Estimates, from a fitted model

# ML-estimated elastic constant C44 [GPa]; ML-estimated thermal conductivity [W/(m K)]
GdNbMo 29 15.6
Al₄N₆O₁₅ 19 3.42
Mg0.29Fe0.71O 69 6.1
AuGd₂ 27 8.1
KNaMoO4 19 2.06
Sn₀.₀₅₄Zr₀.₈₄₆Fe₆Ga₆ 61 7.4
Re₀.₇₄P₀.₂₆ 130 19.6
Au0.7Pt0.3 45 164